Estimated by a model fitted to DFT

We ran estimated r2SCAN+rVV10 on I4/mcm Co2B(110) on P-6m2 MoC(10-10) and found that its work of separation is 5.4 J/m². When Pm-3n Mo3Ge(100) on P63/mmc Re(0001) is calculated with estimated r2SCAN+rVV10, the work of separation is 4.6 J/m². When a Rh (111)/Cu (100) stack is calculated with estimated r2SCAN+rVV10, the work of separation is 4 J/m². We ran estimated r2SCAN+rVV10 on Pd (111)/rock salt-structured TiC (110) (remark: this method has passed no lab check, and failed one on pairs that react) and found that its work of separation is 4.4 J/m². We ran estimated r2SCAN+rVV10 on a Th (111)/LaYO$_{3}$ (100) stack (remark: this method failed a lab check: work of separation) and found that its work of separation is 1.5 J/m². We ran estimated r2SCAN+rVV10 on Im-3m Nb(100) on Pnma LaBO3(101) (remark: this method failed a lab check: work of separation) and found that its work of separation is 1.3 J/m². When a Mo$_{2}$B (001)/TlCl (110) stack is calculated with estimated r2SCAN+rVV10 (remark: this method failed a lab check: work of separation), the work of separation is 1.4 J/m². We ran estimated r2SCAN+rVV10 on a Tc (0001)/Hf$_{3}$Al$_{3}$C$_{5}$ (0001) stack and found that its work of separation is 3.7 J/m².